Estimates, from a fitted model

ML-estimated forbidden gap [eV]:
Ga$_{0.06}$In$_{0.94}$As$_{0.76}$Sb$_{0.24}$: 0.29
CaLiSb$_3$Se$_6$: 1.1
Ba$_3$Gd$_2$Se$_8$Si: 2.4
Ag$_5$Ba$_2$DyS$_6$ (C2/m, no. 12): 1.9
Mn$_{0.71}$Zn$_{0.29}$Ga$_2$Se$_4$: 2.5
CuSbPbS2.29Se0.71: 1.1
Ga1.03Sb0.97Te0.3: 0.69
Sn$_{0.78}$Co$_{0.22}$O$_2$: 2.8
CdN$_2$Si (I$\bar{4}$2d, no. 122): 3.1
In0.7Ga0.3N: 1.4
Ge$_3$O$_{14}$Se$_2$SrZn$_6$: 3.8
RbLaGeSe4: 2.5
Mg$_{0.35}$Ni$_{0.65}$O: 3.9
MgMoSe$_6$Y$_2$: 0.9
Cs$_2$TeBr$_{0.39}$Cl$_{5.61}$: 2.7
Pd0.85Ni0.15O2: 0.80
Al$_4$Se$_7$Sr: 3.5
CaH$_{13}$In$_3$N$_2$O$_{17}$: 4.1
GeHg$_3$Na$_2$S$_8$Sn: 2.6
HfSe$_{0.26}$S$_{1.74}$: 1.6
Sb$_2$Te$_{0.33}$Se$_{2.67}$: 0.75
H$_3$KO$_6$S$_2$: 6.6
Ag$_{1.95}$Cu$_{0.05}$Se: 0.39
Ga$_3$O$_6$Y: 4.8
Cd$_{0.86}$Ca$_{0.14}$S: 2.7
CsHgBiS3: 1.9
magnesium indium telluride: 1.6
Cr$_{0.96}$Tb$_{0.04}$Cl$_3$: 2.2
Pb$_{0.86}$Cu$_{0.14}$I$_2$: 2.1
Sr$_{0.97}$Eu$_{0.03}$Al$_4$O$_7$: 6.1
HgK$_2$S$_8$Si$_3$: 3.1
Hf$_{0.2}$Ta$_{0.5}$N$_{0.8}$O$_{1.5}$: 2.9